Estimated by a model fitted to DFT

At the ML-estimated r2SCAN+rVV10 level, P63/mmc Lu(0001) on I4/mmm MoSi2(101) shows a work of separation W_sep of 3.8 J/m^2.
At the ML-estimated r2SCAN+rVV10 level, CsCl-type NdCd(100) grown on cubic ErSb(100) shows a work of separation W_sep of 1.7 J/m^2.
At the ML-estimated r2SCAN+rVV10 level, P-3m1 MgCl2(0001) on Pnnm RuAs2(001) shows a work of separation W_sep of 0.4 J/m^2.
At the ML-estimated r2SCAN+rVV10 level, η′-Cu6Sn5(100) grown on cubic CdS(110) (remark: this method failed a lab check: work of separation) shows a work of separation W_sep of 0.9 J/m^2.
At the ML-estimated r2SCAN+rVV10 level, AuCu3-type TmIn3(110) grown on cubic ScB12(110) shows a work of separation W_sep of 2.6 J/m^2.
According to ML-estimated r2SCAN+rVV10, rhombohedral LiCoO2(10-14) grown on orthorhombic Sr3Sn2O7(100) has a work of separation W_sep of 1 J/m^2.
At the ML-estimated r2SCAN+rVV10 level, a Ni(111) coating on ζ-Fe2N-structured Mo2C(101) (remark: this method has passed no lab check, and failed one on pairs that react) shows a work of separation W_sep of 4.1 J/m^2.
According to ML-estimated r2SCAN+rVV10, cubic GaP(100) grown on cubic K2SiF6(110) has a work of separation W_sep of 0.3 J/m^2.
According to ML-estimated r2SCAN+rVV10, tetragonal MoSi2(101) grown on cubic InP(100) (remark: this method failed a lab check: work of separation) has a work of separation W_sep of 2.2 J/m^2.
At the ML-estimated r2SCAN+rVV10 level, tetragonal SrGa4(101) grown on SnSe(100) [Pnma] (remark: this method failed a lab check: work of separation) shows a work of separation W_sep of 0.8 J/m^2.
At the ML-estimated r2SCAN+rVV10 level, trigonal TiTe2(0001) grown on hexagonal NiAs(10-10) shows a work of separation W_sep of 0.4 J/m^2.
According to ML-estimated r2SCAN+rVV10, C15 ZrW2(110) grown on orthorhombic AlTaO4(010) (remark: this method failed a lab check: work of separation) has a work of separation W_sep of 2.4 J/m^2.
According to ML-estimated r2SCAN+rVV10, pyroxene-type BiGaO3(001) grown on α-CdP2(100) has a work of separation W_sep of 0.9 J/m^2.
According to ML-estimated r2SCAN+rVV10, cubic Ho2O3(110) grown on cubic Dy2O3(110) has a work of separation W_sep of 2.8 J/m^2.
According to ML-estimated r2SCAN+rVV10, cubic RuGe(110) grown on cubic Lu2Ti2O7(110) has a work of separation W_sep of 1 J/m^2.
At the ML-estimated r2SCAN+rVV10 level, orthorhombic Ag3Sn(021) grown on rutile RuO2(100) shows a work of separation W_sep of 1.2 J/m^2.
At the ML-estimated r2SCAN+rVV10 level, tetragonal FeNi(001) grown on fcc Cu(111) shows a work of separation W_sep of 3.2 J/m^2.
At the ML-estimated r2SCAN+rVV10 level, orthorhombic ZrPtGe(001) grown on CsCl-type TbZn(110) shows a work of separation W_sep of 3.1 J/m^2.
At the ML-estimated r2SCAN+rVV10 level, rutile RuO2(110) grown on cubic SrTl(100) shows a work of separation W_sep of 3.1 J/m^2.
At the ML-estimated r2SCAN+rVV10 level, β-Mn-type Mo3Al2C(100) grown on tetragonal W5Si3(100) shows a work of separation W_sep of 3.6 J/m^2.
At the ML-estimated r2SCAN+rVV10 level, bcc Cr(100) grown on orthorhombic CaNb2O4(010) (remark: this method failed a lab check: work of separation) shows a work of separation W_sep of 0.5 J/m^2.
According to ML-estimated r2SCAN+rVV10, marcasite-type NiSb2(110) grown on fcc Cu(110) has a work of separation W_sep of 2.5 J/m^2.
According to ML-estimated r2SCAN+rVV10, Pnma ZrGe(110) on Cmme Pb2OClF(010) (remark: this method failed a lab check: work of separation) has a work of separation W_sep of 0.8 J/m^2.
According to ML-estimated r2SCAN+rVV10, hexagonal PdTe(10-10) grown on tetragonal Bi2O2Se(103) (remark: this method failed a lab check: work of separation) has a work of separation W_sep of 0.4 J/m^2.
According to ML-estimated r2SCAN+rVV10, tetragonal Sn(110) grown on cubic ZrN(100) has a work of separation W_sep of 1.4 J/m^2.
According to ML-estimated r2SCAN+rVV10, rhombohedral Ti2O3(11-20) grown on monoclinic ZrO2(110) (remark: this method failed a lab check: work of separation) has a work of separation W_sep of 1.7 J/m^2.
At the ML-estimated r2SCAN+rVV10 level, cubic YPt3(100) grown on tetragonal ZrSiS(001) shows a work of separation W_sep of 1.8 J/m^2.
According to ML-estimated r2SCAN+rVV10, Pnma TiSi(110) on R-3m Sr2NI(10-14) (remark: this method failed a lab check: work of separation) has a work of separation W_sep of 1 J/m^2.
According to ML-estimated r2SCAN+rVV10, orthorhombic MoO3(100) grown on cubic SnTe(110) has a work of separation W_sep of 0.3 J/m^2.
According to ML-estimated r2SCAN+rVV10, cubic NaCl(110) grown on rhombohedral RbPrSe2(10-14) has a work of separation W_sep of 0.4 J/m^2.
At the ML-estimated r2SCAN+rVV10 level, P-3m1 SrMg2Sb2(10-11) on Pnma BiF3(100) shows a work of separation W_sep of 0.8 J/m^2.
At the ML-estimated r2SCAN+rVV10 level, trigonal BaMg2P2(0001) grown on β-ZrMo2O8(20-1) shows a work of separation W_sep of 1.2 J/m^2.